Machine-learning estimates for known or invented materials (not calculations):

[ML-DFT-r2SCAN] ordered YPd2In0.5Al0.5 (P-3m1, #164): plasma frequency = 5.20 eV
[ML-r2SCAN+rVV10] Rb1 S8 Sn4 (C2/m, #12): plasma frequency = 2.10 eV
[ML-DFT-r2SCAN] As1 Ti1 Zr1 (I4/mmm, #139): plasma frequency = 3.53 eV
[ML-DFT-r2SCAN] LaLuV2Si2 (P4mm): plasma frequency = 2.34 eV